These calculated values have been blurred a little, so none is exact.

The approximate r2SCAN meta-GGA prediction for the E_seg at the most stable site of a solid solution of antimony in silver at a temperature of 600 K is about -0.6 eV.
The E_seg at the most stable site that approximate r2SCAN meta-GGA assigns to C in Ru at 400 K is -1.8 eV.
For a solid solution of scandium in titanium at a temperature of 450 K, the approximate r2SCAN meta-GGA E_seg at the most stable site is about -0.28 eV.
Here the E_seg at the most stable site for a solid solution of technetium in tungsten at a temperature of 400 K is given by approximate r2SCAN meta-GGA as about -0.93 eV.
We report the approximate r2SCAN meta-GGA E_seg at the most stable site for a solid solution of palladium in silver at a temperature of 450 K as about 0.06 eV.
Applied to a solid solution of copper in titanium at a temperature of 450 K, approximate r2SCAN meta-GGA gives the E_seg at the most stable site as -0.3 eV.
Note on a solid solution of bismuth in silver at a temperature of 500 K: E_seg at the most stable site with approximate r2SCAN meta-GGA is -0.67 eV.
We report the approximate r2SCAN meta-GGA E_seg at the most stable site for Pt-doped hcp-Co at 800 K as about 0.00 eV.
Approximate r2SCAN meta-GGA | Hf in Ru at 550 K | E_seg at the most stable site | about -0.45 eV
